Estimated by a model fitted to DFT

[ML-estimated HSE06] rutile TiO2, extra, interstitial Co atom beside Ge in place of one Ti atom (remark: shallow levels aren't counted): transition level below conduction band (+1/0) = 0.27 eV
[surrogate HSE06] monoclinic ZrO2 (P21/c), first-neighbour pair formed by Zn substituting for Zr and a single Si atom replacing Zr (remark: shallow levels aren't counted): distance of the +2/+1 level below the conduction band = 4.95 eV
[surrogate HSE06] zinc-blende GaSb (F-43m), nearest-neighbour pair of a single As atom replacing Ga and the Ga monovacancy: binding energy (positive if they attract) (between neutral defects) = 1.44 eV
[ML-HSE06] wurtzite AlN (P63mc), first-neighbour pair formed by Mg occupying one Al site and the Fe-on-Al substitution: binding energy with pair and constituents neutral = 0.5 eV
[ML-estimated HSE06] zinc-blende ZnS, Y_Zn-Zr_Zn complex: neutral-state association energy = 0.46 eV
[estimated HSE06] alpha-GaN, 1NN complex of the F-on-N substitution with a single Be interstitial (remark: shallow levels aren't counted): transition level above valence band (+2/0) = 2.94 eV
[surrogate HSE06] 2H-MoS2, Be_Mo-H_i pair (remark: shallow levels aren't counted): ε(-1/-2) above the valence band maximum = 0.94 eV
[surrogate HSE06] CuAu-type InGaAs2, Al on In's site next to Li on In's site, an ordered alloy (remark: shallow levels aren't counted): transition level above valence band (-1/-2) = 0.24 eV
[surrogate r2SCAN] θ-Al2O3, Bi on interstitial sites [+1]: migration barrier = 0.8 eV
[estimated HSE06] β-Ga2O3, single Be atom replacing Ga as a nearest neighbour of Si substituting for O (remark: shallow levels aren't counted): ε(+1/-1) above the valence band maximum = 3.18 eV
[ML-estimated HSE06] zinc-blende GaAs, nearest-neighbor pair of a La_Ga substitution and copper substituting for gallium: binding energy, neutral complex from neutral partners = 0.25 eV
[estimated HSE06] cubic yttrium aluminum garnet (Y3Al5O12) (Ia-3d, cubic), diffusion of interstitial vanadium, garnet, q=+5: migration barrier = 1.49 eV
[estimated HSE06] silicon, Mn_i-Si_i pair: complex binding energy, Mn_i(+1) + Si_i(0) → Mn_i–Si_i(+1) = 2.3 eV
[ML-predicted HSE06] HfZrO4 (Pc), substitutional Ti on the Zr site adjacent to the Be-on-Hf substitution, an ordered alloy: association energy for Be_Hf(0) + Ti_Zr(0) → Be_Hf–Ti_Zr(0) = 0.43 eV
[ML-estimated HSE06] HfO2 (Pca21), one Fe atom in an interstitial position directly beside an extra O atom between lattice sites: binding energy in the neutral charge state = 2.86 eV
[surrogate HSE06] zircon-type HfSiO4, Mn_Si-Ta_Hf complex (remark: shallow levels aren't counted): ε(+1/0) − E_V = 2.47 eV
[surrogate HSE06] A-type La2O3, La on O's site next to Se on O's site: binding energy evaluated at the conduction band's bottom = 0.86 eV
[ML-estimated HSE06] ZnTe (F-43m), nearest-neighbor pair of Zr on the Zn site and Mo at a Zn site: defect-pair binding energy for Mo_Zn(+1) + Zr_Zn(+2) → Mo_Zn–Zr_Zn(+3) = -0.42 eV
[ML-HSE06] BN (F-43m), N vacancy paired with an extra Na atom between lattice sites at nearest-neighbour distance (remark: shallow levels aren't counted): +2/+1 thermodynamic level (from VBM) = 2.94 eV
[ML-estimated HSE06] zinc-blende InP, complex of a Ga atom occupying a P site and substitutional N on the P sublattice: binding energy (positive if they attract) (Ga_P(+4) + N_P(0) → Ga_P–N_P(+4)) = 0.36 eV
[ML-predicted HSE06] α-quartz SiO2, complex of C on the Si site and a Be_i interstitial: binding energy (positive if they attract) (Fermi level at the conduction band's bottom) = 2.77 eV
[surrogate r2SCAN] Si3N4, interstitial Cr atom with charge 0, β-phase: diffusion barrier = 0.31 eV
[surrogate HSE06] diamond-cubic Ge, Te on Ge's site next to interstitial Cu (remark: shallow levels aren't counted): transition level above valence band (+3/+1) = 0.46 eV
[ML-r2SCAN] Pt (Fm-3m), Pt-site In with an adjacent Pt vacancy, fcc: migration barrier = 1.58 eV
[estimated HSE06] 4H-SiC, Ga_Si-N_i complex: binding energy of the pair in charge state +1 = 1.15 eV
[estimated r2SCAN] BeO, +3 state of Ru interstitial, wurtzite: migration barrier = 2.22 eV
[surrogate HSE06] cubic BAs (F-43m), Cd replacing a B atom next to a vacant As site: pair binding energy (Cd_B(-1) + v_As(+1) → Cd_B–v_As(0)) = 2.89 eV
[ML-predicted HSE06] bixbyite In2O3 (Ia-3), nearest-neighbor pair of an extra, interstitial oxygen atom and fluorine replacing an oxygen atom (remark: shallow levels aren't counted): +1/-1 ionization level above the VBM = 1.63 eV
[estimated HSE06] wurtzite ZnO, oxygen atom at an interstitial site beside selenium replacing an oxygen atom: fixed-charge binding energy for Se_O(+2) + O_i(+1) → Se_O–O_i(+3) = 0.77 eV
[surrogate HSE06] bulk 2H-WSe2, complex of substitutional Na on the W site and a single Ti atom replacing W at nearest-neighbour separation: reaction energy gain for Na_W(0) + Ti_W(0) → Na_W–Ti_W(0) = 1.05 eV
[surrogate HSE06] rutile GeO2, first-neighbour pair formed by Al at a site normally held by Ge and Ti on the Ge sublattice: complex binding energy for total charge 0 = 0.07 eV
[ML-predicted HSE06] tetragonal SrTiO3, Ca_Ti substitutional defect with a single Be atom replacing Sr as its nearest neighbour: defect-pair binding energy for Be_Sr(0) + Ca_Ti(-2) → Be_Sr–Ca_Ti(-2) = 0.43 eV